Neural-network predictions (not calculations).

Calculations on largely disordered AlBa on amorphous ZrO2 with ML-r2SCAN (remark: a learned potential made the glass; this method failed a lab check) yield a Φ_m,eff of 3.52 eV.

With ML-r2SCAN, we obtain for Os3Zr on amorphous HfO2 (remark: a learned potential made the glass; this method failed a lab check) a Φ_m,eff of 3.96 eV.